Estimates for ideal, clean interfaces

ML-predicted r²SCAN+rVV10 predicts that the hexagonal La(0001)/cubic BeSe(110) interface (remark: this method failed a lab check: work of separation) has a work of separation (WoS) of 1.29 J/m2. ML-predicted r²SCAN+rVV10 predicts that P63mc GaN(11-20) on P4/nmm CaHBr(001) has a work of separation (WoS) of 0.55 J/m2. ML-predicted r²SCAN+rVV10 gives Pmmn Cu3Ge(001) on P4/nmm Ta2Se(001) a work of separation (WoS) of 0.79 J/m2. ML-predicted r²SCAN+rVV10 predicts that the tetragonal CoPt(100)/orthorhombic Bi2TeO5(100) interface (remark: this method failed a lab check: work of separation) has a work of separation (WoS) of 1.23 J/m2. ML-predicted r²SCAN+rVV10 predicts that the rhombohedral Ba3As2O8(01-12)/cubic ZnSe(110) interface has a work of separation (WoS) of 0.87 J/m2. ML-predicted r²SCAN+rVV10 gives the rhombohedral CaMgC2O6(10-11)/rhombohedral ZnPtF6(01-12) interface a work of separation (WoS) of 0.73 J/m2. ML-predicted r²SCAN+rVV10 gives the face-centered cubic Ni(100)/orthorhombic CsCuO(010) interface (remark: this method failed a lab check: work of separation) a work of separation (WoS) of 0.58 J/m2. ML-predicted r²SCAN+rVV10 predicts that the orthorhombic Y4C5(110)/tetragonal Ti2N(111) interface has a work of separation (WoS) of 2.93 J/m2. ML-predicted r²SCAN+rVV10 gives I4/mmm Mn3Ga(001) on P-62m CaP(10-10) (remark: this method failed a lab check: work of separation) a work of separation (WoS) of 2 J/m2. ML-predicted r²SCAN+rVV10 gives V(110) on Al-terminated Ti2AlN(0001) (remark: this method has passed no lab check, and failed one on pairs that react) an interfacial cleavage energy of 4 J/m2. ML-predicted r²SCAN+rVV10 predicts that the hexagonal GaN(10-10)/monoclinic InNbO4(010) interface has a work of separation (WoS) of 2.03 J/m2. ML-predicted r²SCAN+rVV10 gives the C15 MgCu2(111)/fcc Pb(100) interface a work of separation (WoS) of 1.77 J/m2. ML-predicted r²SCAN+rVV10 gives Pm-3m Ni3Ge(100) on I41/amd Mo2N(001) a work of separation (WoS) of 4.04 J/m2. ML-predicted r²SCAN+rVV10 gives CoAl(110) on YAlO3(010) (orthorhombic perovskite structure) (remark: this method failed a lab check: a work of adhesion's change between two substrates) an interfacial cleavage energy of 1.96 J/m2. ML-predicted r²SCAN+rVV10 predicts that the fcc Cu(110)/tetragonal LaCuOSe(100) interface (remark: this method failed a lab check: work of separation) has a work of separation (WoS) of 1.26 J/m2. ML-predicted r²SCAN+rVV10 gives Fm-3m PbS(110) on F-43m BN(110) a work of separation (WoS) of 0.44 J/m2.